ML-r²SCAN gives amorphous As85In15 oxide (remark: a learned potential made the glass) an ε_s of 9.2.

ML-r²SCAN with hybrid band edges predicts that a-Nb0.8Ga0.2O2.3 on top of 4H-SiC (remark: a learned potential made the glass; this method failed a lab check) has a conduction band offset (Nb0.8Ga0.2O2.3 minus 4H-SiC) of -0.09 eV.

ML-r²SCAN+rVV10 gives TaGeOx glass (Ta:Ge = 59:41) (remark: a learned potential made the glass) a formation energy E_f of -2.53 eV/atom.

ML-HSE06 predicts that Mg_i in cubic MgSn3O4 in P-43m (remark: further charges may be stable) has a (+/0) defect level above the top of the valence band of 1.62 eV.

ML-HSE06 with spin-orbit coupling where it matters, over all directions gives Sr3Mg2Zn4N6 in P-3m1 a conduction-band effective mass of 0.204 m₀.

ML-r²SCAN+rVV10 gives the trigonal SmMgAlSi2(11-20) surface in P3m1 a vacuum work function of 4.02 eV.

ML-r²SCAN+rVV10 gives Mg3P8Te3 in P21/m a modulus of rigidity (G) of 20.0 GPa.

ML-r²SCAN predicts that SnSiWOx glass (Sn:Si:W = 68:17:15) (remark: a learned potential made the glass) has an ε_s of 12.1.

ML-r²SCAN gives tetragonal NiPtAuAl in P4mm a heat of formation of -0.52 eV/atom.

ML-r²SCAN+rVV10 gives monoclinic C14H16Ta2OP in P21 a predicted energy band gap of 1.59 eV.

ML-r²SCAN+rVV10 gives amorphous Si79Al21 oxynitride with 22% N (remark: a learned potential made the glass) a tensile modulus of 112 GPa.

ML-r²SCAN gives the hexagonal Ta5Ni3C(10-10) surface in P63/mcm a surface formation energy of 2.65 J/m^2.

ML-r²SCAN predicts that Pt6Zn8Al in R-3 has a predicted energy band gap of 0.00 eV.

ML-r²SCAN gives AlMgTiSiOx glass (Al:Mg:Ti:Si = 53:27:12:8) (remark: a learned potential made the glass) a predicted bandgap with tail states of 3.35 eV.

an ML model of a dielectric-dependent hybrid+SOC predicts that a SrGeO3/KNbO3 heterostructure, pseudomorphic on SrTiO3(001) (remark: this method failed a lab check) has a band offset VBM(SrGeO3) − VBM(KNbO3) of 0.21 eV.

ML-r²SCAN gives tetragonal Hf6Ge in I4/mcm a predicted energy band gap of 0.00 eV.